| crystal | space group | case | method | remark | result |
|---|---|---|---|---|---|
| Cs₃Rb₂Au₅I₂₀ | P2₁/c, monoclinic | neutral I vacancy, I-rich chemical potentials | ML-r2SCAN+rVV10 | - | defect formation enthalpy ΔHf 0.81 eV |
| IrO₂(110)/phosphorene monolayer | - | - | ML-r2SCAN+rVV10 | - | ideal work of separation (unrelaxed) 2.65 J/m2 |
| Y₃Mg₂Au₃In | Amm2, orthorhombic | - | ML-r2SCAN meta-GGA | - | heat of formation -0.81 eV atom⁻¹ |
| CuCoAu₂ | P4/mmm, tetragonal | - | ML-r2SCAN meta-GGA | - | bulk elastic modulus 158 GPa |
| VSeBr | P2₁/m, monoclinic | (001) facet | ML-r2SCAN+rVV10 | - | ionization potential (IP) 5.69 eV |
| ScAm(BO₃)₂ | R3̄, rhombohedral | at a temperature of 300 K | ML-r2SCAN meta-GGA | - | lattice thermal conductivity without isotope scattering 5.8 W/mK |
| Pd(111)/TaN(001) (rock salt structure) | - | - | ML-r2SCAN+rVV10 | this method failed a lab check | work of separation (WoS) 3.77 J/m2 |
| interface between Ni₃Be and amorphous HfO₂ | - | - | ML-r2SCAN meta-GGA | a learned potential made the glass; this method failed a lab check | effective work function (EWF) 4.25 eV |
| Pb₃S | P6₄22, hexagonal | - | ML-r2SCAN+rVV10 | - | heat of formation -0.27 eV atom⁻¹ |
| tetragonal BaSrTi₂O₆(110) [perovskite (100)] grown on spinel Co₃O₄(100) | - | - | ML-r2SCAN+rVV10 with HSE06 band edges | - | valence band offset ΔEv (positive if lower in Co₃O₄) 0.56 eV |
| amorphous Ta77Mg16As7 oxide | - | - | ML-r2SCAN meta-GGA | a learned potential made the glass | formation energy per atom (ΔEf) -2.83 eV atom⁻¹ |
| Ti₃AlSn₂ | P6₃/mmc, hexagonal | diffusion of interstitial Al, path: the easiest | ML-r2SCAN on a learned potential's paths | - | migration barrier 0.45 eV |
| Al4CrAg7F22 | Imma | - | ML-HSE06 hybrid DFT | - | estimated band gap Eg 3.64 eV |
| cubic CdSe(100) deposited on α-CdP₂(010) | - | - | ML-r2SCAN+rVV10 | this method failed a lab check | work of interfacial separation 0.70 J/m2 |
| TiCoH₃ | Cmcm, orthorhombic | (130) facet | ML-r2SCAN meta-GGA | - | specific surface energy 1.22 J/m2 |
| Hf₀.₈₁Bi₀.₁Al₀.₀₅Si₀.₀₄O₁.₁₀₇N₀.₅₄₅ glass | - | - | ML-r2SCAN+rVV10 | a learned potential made the glass | density 9.32 g/cc |
| amorphous Sb17Ge33In14Se36 | - | - | ML-r2SCAN with HSE06's shift | a learned potential made the glass; this method failed a lab check | estimated Tauc bandgap Eg 0.40 eV |
| LiCuF₆ | R3̄, rhombohedral | (011̄2) facet | ML-r2SCAN meta-GGA | - | specific surface energy 0.28 J/m2 |
| rhombohedral CsGeI₃(112̄0) grown on monoclinic ScAl₃N₄(010) [wurtzite (11-20)] | - | - | ML-r2SCAN+rVV10 with HSE06 band edges | - | valence band offset ΔEv (positive if lower in ScAl₃N₄) 1.54 eV |
| Co5Zn8 | I-43m | - | ML-r2SCAN meta-GGA | - | shear modulus of elasticity 57 GPa |
| Ti₄Pb | I4/m, tetragonal | (121) facet | ML-r2SCAN meta-GGA | - | r²SCAN adsorption energy of O -3.56 eV |
| PbCu₁₂Zn₆Ge₅S₂₄ | P1, triclinic | - | ML-r2SCAN meta-GGA | - | electronic dielectric constant 8.9 |
| HfAu | P4/nmm, tetragonal | - | ML-r2SCAN, quasi-harmonic to first order | - | r²SCAN orientation-averaged coefficient of linear thermal expansion at 300 K 9.1 ×10⁻⁶ K⁻¹ |
| V₈Al₄C₃N | P3̄m1, trigonal | - | ML-HSE06 hybrid DFT | - | estimated band gap Eg 0.00 eV |